# Surrogate-model predictions for known or invented materials (not first-principles results)

crystal  space group  theory  energy of formation [eV per atom]
GaRuCr  I4mm  ML-r²SCAN  -0.2
CoMoGeAs  P4/mmm  ML-r²SCAN  0.0
GeCuGa  P-62m  ML-r²SCAN  0.1
PbSnP₂O₈  P2₁/c  ML-r²SCAN  -2.2